# Learned estimates of DFT results for real and hypothetical materials (not first-principles results)

When a (1 0 0)-oriented Na$_{6}$Ti$_{2}$O$_{7}$ surface (P2$_{1}$/c) (from the bulk band edges) is calculated with ML-DFT (r2SCAN), the VBM depth below vacuum is 4.7 eV.
We ran ML-DFT (r2SCAN) on the (116) surface of Sr2BiCu2NbO8 (I4/mcm) (from the bulk band edges) and found that its VBM depth below vacuum is 5.3 eV.
We ran ML-DFT (r2SCAN) on a (1 1 0)-oriented trirutile Li$_{2}$GeF$_{6}$ surface (from the bulk band edges) and found that its VBM depth below vacuum is 10.7 eV.
When the (001) surface of K2LiAsO4 (Pbca) (from the bulk band edges) is calculated with ML-hybrid DFT (HSE06), the VBM depth below vacuum is 6.1 eV.
When a (2 1 1)-oriented Ba$_{2}$CdUO$_{6}$ surface (Fm-3m) (from the bulk band edges) is calculated with ML-DFT (r2SCAN), the VBM depth below vacuum is 5.4 eV.
We ran ML-r²SCAN+rVV10 on the (100) surface of Ba4GeSe5 (I4) (from the bulk band edges) and found that its VBM depth below vacuum is 4.5 eV.
We ran ML-hybrid DFT (HSE06) on a (1 0 0)-oriented CaLa$_{2}$BiO$_{6}$ surface (P2$_{1}$) (from the bulk band edges) and found that its VBM depth below vacuum is 4.6 eV.
When a (11-20)-oriented InBO$_{3}$ surface (P6$_{3}$/m) (from the bulk band edges) is calculated with ML-hybrid DFT (HSE06), the VBM depth below vacuum is 8.5 eV.